Approximate values: calculated results with some random noise added.

The value we adopt for the approximate r2SCAN (Ansatz, on a learned potential's structure, mesh ang: 32) mean segregation energy ΔE_seg per point defect of a Σ5(310) grain boundary in Ir with P in hole 1 is about -3.1 eV.
Result for MgSe₂(100) (Pa3̄) with an Al(100) (Fm3̄m) overlayer (remark: this method failed a lab check: a barrier's change between two metals on one substrate), approximate r2SCAN+rVV10 with HSE06 band edges level, Schottky barrier Φp: 0.85 eV.
The approximate HSE06 number for the complex binding energy for neutral pair from neutral constituents (> 0 is attractive) of a Sn atom occupying a Ga lattice site complexed with a Sn atom occupying a Ga lattice site (Sn_Ga–Sn_Ga) in InGaZnO₄ (P2/m, monoclinic, alloy with ordered site occupancy) is -0.23 eV.
Method: approximate HSE06; property: metastable (3+/2+) CTL above the VBM; structure: a F atom occupying an O lattice site complexed with an O vacancy (F_O–V_O) in α-quartz SiO₂ (P3₂21, trigonal) (remark: F_O–v_O(+3) may not be converged); value: 3.07 eV.
As for a F atom occupying an O lattice site complexed with an interstitial H atom (F_O–Hᵢ) in α-quartz GeO₂, the (2+/0) CTL above the VBM with approximate r2SCAN comes out at about 2.2 eV.
Checked the approximate r2SCAN+rVV10 with HSE06 band edges conduction band offset (PrSF relative to ZnS) for a film of PrSF(001) (P4/nmm) on ZnS(110) (F4̄3m) (remark: 4f levels left out) and got about -2.4 eV.
